Machine-learning estimates, not calculations

ML-predicted HSE06 predicts that a complex of Na at a site normally held by Hf and the N_O substitutional defect at nearest-neighbour separation in monoclinic HfO2 (P21/c) (remark: shallow levels aren't counted) has a (+2/+1) level measured from the valence band maximum of 1.52 eV.